amorphous SiAlYON (22 at.% Si, 13.2 at.% Al, 4.8 at.% Y, 38.4 at.% O and 21.6 at.% N)
functional: ML-DFT-r2SCAN
remark: a learned potential made the glass
formation energy: -2.35 eV/atom